Estimated by a model fitted to DFT

ML-estimated HSE06 predicts that substitutional N on the Si sublattice beside Al on the Si site in 3C-SiC (space group F-43m) has a binding energy of the neutral pair of 2.45 eV.

ML-estimated HSE06 predicts that lithium substituting for aluminum paired with a missing aluminum atom in corundum (Al2O3) (remark: shallow levels aren't counted) has a transition level above valence band (-4/-5) of 2.96 eV.

surrogate HSE06 gives the 1NN complex of one Co atom in an interstitial position with Mg on the Hf sublattice in monoclinic HfO2 (space group P21/c) (remark: shallow levels aren't counted) a position of the +2/+1 level above the VBM of 0.13 eV.

estimated HSE06 gives a nearest-neighbor pair of a Li atom at an interstitial site and a missing N atom in wurtzite GaN a binding energy (positive if they attract) (Fermi level at the valence band's top) of -1.05 eV.

ML-predicted HSE06 predicts that a pair made of a silver substitutional on indium and the vanadium interstitial in bixbyite indium sesquioxide (space group Ia3̄) (remark: shallow levels aren't counted) has a transition level above valence band (+2/+1) of 0.4 eV.

ML-HSE06 predicts that the Ge_Si-Se_O complex in alpha-quartz SiO2 has a binding energy for all-neutral constituents of 0.53 eV.

ML-estimated HSE06 predicts that W interstitial carrying total charge +1 in zinc-blende GaAs has a migration barrier of 1.29 eV.